These calculated values have been blurred a little, so none is exact.

The approximate r²SCAN functional places the energy of the highest saddle point for an impurity jump for migration of the Ni_{W}–v_{W} pair in W at 1.17 eV.
The approximate r²SCAN result for the energy of the highest saddle point for an impurity jump of F migration by the vacancy mechanism in HfO2 (Pca21, polar orthorhombic, on O's site, paired with a vacancy of O, charge +3) (remark: The guest and the vacancy have formal charges of one sign, so they may repel, and be kept together only by the definition) is about 0.37 eV.
At the approximate HSE level, the energy of the highest saddle point for an impurity jump for S migration by the vacancy mechanism in AlN (P63mc, wurtzite, on N's site, paired with a vacancy of N, charge +2) (remark: The guest and the vacancy have formal charges of one sign, so they may repel, and be kept together only by the definition) is 4.26 eV.
Using approximate r²SCAN, we find that the energy of the highest saddle point for an impurity jump for migration of the N_{P}–v_{P} pair in Ga1 P1 (1+ charge state) (remark: At the lowest form or the saddle a carrier is only weakly bound, and spreads over much of the supercell) is 2.64 eV.
Our approximate HSE estimate of the energy of the highest saddle point for an impurity jump for migration of the Ga_{C}–v_{C} pair in diamond-cubic C (2- charge state, unpaired electrons: 1) (remark: r2SCAN's barrier changed by -0.39 eV from the smaller supercell to the larger, so it may not be converged in the cell's size) is 8.5 eV.
Based on approximate r²SCAN, the energy of the highest saddle point for an impurity jump for F migration by the vacancy mechanism in La2O3 (P-3m1, hexagonal, on O's site, paired with a vacancy of O, charge +1) (remark: At the highest saddle the closed shell isn't the lowest electronic state; In r2SCAN a state with 2 unpaired electrons is lower at the lowest form or the saddle, and no path was calculated in it) is estimated at about 1.93 eV.
Applied to migration of the Al_{Ga}–v_{Ga} pair in Ga1 P1 (3- charge state), approximate HSE gives the energy of the highest saddle point for an impurity jump as about 2.1 eV.
The approximate HSE functional places the energy of the highest saddle point for an impurity jump for migration of the In_{B}–v_{B} pair in zinc blende BAs (3- charge state) (remark: The r2SCAN search in 216 sites also met a path whose top is at only about 3.4 eV) at 0.61 eV.
The approximate r²SCAN value of the energy of the highest saddle point for an impurity jump for migration of the Zr_{Mo}–v_{Mo} pair in Mo is about 0.91 eV.
Approximate r²SCAN | Cr migration by the vacancy mechanism in W (Im-3m, bcc, on W's site, paired with a vacancy of W) (remark: The final single points moved r2SCAN's barrier by +0.25 eV, so it depends on the k-points, or on which electronic state a run finds) | energy of the highest saddle point for an impurity jump | about 1.62 eV
